formula & space group & system & theory & median MFP of heat-carrying phonons [nm] \\
\hline
cubic strontium iridium oxide Sr6IrO8 & Fm-3m & at a temperature of 300 K & ML-r2SCAN & 44 \\
Ba3HfZr2N6 & C2/m & at 300 K & ML-r2SCAN & 6.5 \\
hexagonal copper cadmium indium sulfide CuCdInS3 & P6_3mc & at a temperature of 300 K & ML-r2SCAN & 114 \\
La3MoS6 & P21/m & at 300 K & ML-r2SCAN+rVV10 & 33.1 \\
CsV3O8 & P21/m & at 300 K & ML-r2SCAN & 7.1 \\
La4Ce2NiPtO12 & P21/c & at 300 K & ML-r2SCAN & 31.6 \\
FeOS & P21/c & at 300 K & ML-r2SCAN & 16.0 \\
hexagonal Al3Mg4S23Sm9Sn & P6_3 & at a temperature of 300 K & ML-r2SCAN & 31.7 \\
AgScP2O7 & C2 & at 300 K & ML-r2SCAN & 4.4 \\
Ba5UCu4O12 & P1 & at 300 K & ML-r2SCAN+U & 23.7 \\
cubic calcium hafnium selenide Ca6HfSe8 & Fm-3m & at a temperature of 300 K & ML-r2SCAN+rVV10 & 30.8 \\
Ca18Ge6P3N & C2 & at 300 K & ML-r2SCAN & 12.4 \\
orthorhombic B12Fr3H12I & P2_12_12_1 & at a temperature of 300 K & ML-r2SCAN & 10.6 \\
SrAu2O4 & I41/a & at 300 K & ML-r2SCAN & 95 \\
SrPtV2O8 & P-3 & at 300 K & ML-r2SCAN & 3.14 \\
orthorhombic strontium calcium palladium oxide Sr8Ca4Pd3O18 & Imm2 & at a temperature of 300 K & ML-r2SCAN & 27.6 \\
orthorhombic rubidium iron oxide RbFe2O3 & Cmcm & at a temperature of 300 K & ML-r2SCAN+rVV10 & 11.1 \\
monoclinic GaNaO7P2 & C2 & at a temperature of 300 K & ML-r2SCAN & 7.6 \\
Cs2NaAs3H6O12 & Pm & at 300 K & ML-r2SCAN & 5.5 \\
BiCaSe2Br & Pnma & at 300 K & ML-r2SCAN+rVV10 & 10.4 \\
monoclinic lutetium titanium oxide Lu4TiO8 & C2/m & at a temperature of 300 K & ML-r2SCAN & 45 \\
rhombohedral magnesium vanadium bismuth oxide Mg2VBiO6 & R3 & at a temperature of 300 K & ML-r2SCAN & 27.6 \\
monoclinic Ag2AlInSe2Te2 & C2 & at a temperature of 300 K & ML-r2SCAN+rVV10 & 10.1 \\
monoclinic GdO4Sb & P2/c & at a temperature of 300 K & ML-r2SCAN & 39 \\
monoclinic lanthanum indium selenide LaInSe3 & P2_1/m & at a temperature of 300 K & ML-r2SCAN+rVV10 & 17.0 \\
rhombohedral KO12P3Sn2 & R-3c & at a temperature of 300 K & ML-r2SCAN & 4.7 \\
K4Ti8P3Ir3O27 & P21/m & at 300 K & ML-r2SCAN+U & 8.4 \\
monoclinic samarium platinum fluoride SmPtF7 & P2_1/c & at a temperature of 300 K & ML-r2SCAN & 22.8 \\
rhombohedral barium calcium telluride BaCaTe2 & R-3m & at a temperature of 300 K & ML-r2SCAN+rVV10 & 26.0 \\
AgBiS2 & R-3m & at 300 K & ML-r2SCAN+rVV10 & 4.7 \\
monoclinic cobalt ruthenium oxide CoRuO4 & P2_1/c & at a temperature of 300 K & ML-r2SCAN+U & 46 \\
SrGdMnGeO6 & P21 & at 300 K & ML-r2SCAN+U & 42 \\